Estimates, from a fitted model

ML-estimated indentation hardness [HV]:
Na6PS5Cl | 120
EuPd$_2$Si$_{1.8}$Ge$_{0.2}$ | 517
Cr$_2$ZrAlC$_2$ | 763
NiFe$_4$S$_3$ | 372
Mo2HfGaGe2 (P63/mmc) | 669
Cr$_2$GeN | 408
O$_4$Ti$_{1.2}$Zr$_{0.8}$ | 960
Ni0.28Ag0.12Fe0.4Cr0.2 | 232
Co$_3$Al (Pnma) | 344
SrAs | 285
Zr5Co3 | 698
SrGa$_3$B | 500
K5Al3F14 | 126
AlMoS | 545
Ca$_6$B$_2$Pb$_9$N$_{18}$ | 496
Co$_{0.279}$Ir$_{0.651}$Pt$_{0.03}$Cu$_{0.01}$Te$_{1.98}$S$_{0.04}$Bi$_{0.01}$ | 266